{"formula": "ZrN/amorphous Al2O3", "xc": "ML-r2SCAN meta-GGA", "remark": "a learned potential made the glass; this method failed a lab check", "gate electrode EWF [eV]": 3.26}
{"formula": "V3Zr/amorphous ZrO2", "xc": "ML-r2SCAN meta-GGA", "remark": "a learned potential made the glass; this method failed a lab check", "gate electrode EWF [eV]": 3.77}
{"formula": "crystalline AgIr/amorphous ZrO2", "xc": "ML-r2SCAN meta-GGA", "remark": "a learned potential made the glass; this method failed a lab check", "gate electrode EWF [eV]": 4.53}
{"formula": "Be3Sb/amorphous ZrO2, interfacial oxygen 7 nm⁻²", "xc": "ML-r2SCAN meta-GGA", "remark": "a learned potential made the glass; this method failed a lab check", "gate electrode EWF [eV]": 3.75}
{"formula": "crystalline InZr on amorphous ZrO2", "xc": "ML-r2SCAN meta-GGA", "remark": "a learned potential made the glass; this method failed a lab check", "gate electrode EWF [eV]": 3.66}
{"formula": "largely disordered La3Nb/amorphous Al2O3, interfacial oxygen 4.5 nm⁻²", "xc": "ML-r2SCAN meta-GGA", "remark": "a learned potential made the glass; this method failed a lab check", "gate electrode EWF [eV]": 3.05}
{"formula": "largely disordered Zr3Pd/amorphous ZrO2", "xc": "ML-r2SCAN meta-GGA", "remark": "a learned potential made the glass; this method failed a lab check", "gate electrode EWF [eV]": 3.62}
{"formula": "Hf3Lu/amorphous Al2O3", "xc": "ML-r2SCAN meta-GGA", "remark": "a learned potential made the glass; this method failed a lab check", "gate electrode EWF [eV]": 3.53}